We used a machine-learned model to estimate what the named method would give for every value below; these are not calculations or measurements. Some random noise has been added.

ML-estimated HSE binding energy for neutral pair from neutral constituents (positive if bound) for interstitial Al next to interstitial H in rhombohedral LaAlO3 (R-3c): about 1.5 eV.
Turning to the Zn-Ag pair (Zn$_{\mathrm{W}}$–Ag$_{\mathrm{W}}$) in 2H-tungsten diselenide, the ML-estimated HSE pairing energy (neutral pair from neutral constituents, energy cost of separating the pair) amounts to 0.8 eV.
Q: What is the ML-estimated HSE binding energy (positive if they attract) (between neutral defects) for Au at the Ga position complexed with P at the In position (Au_Ga–P_In) in CuAu-I ordered InGaAs₂ (modeled as an ordered alloy)? A: about 1.40 eV.
Method: ML-estimated HSE; property: binding energy E$_b$ (> 0 is attractive) for neutral pair from neutral constituents; structure: Bi on O's site next to interstitial Au in rhombohedral LaAlO3 (R-3c); value: 1.2 eV.
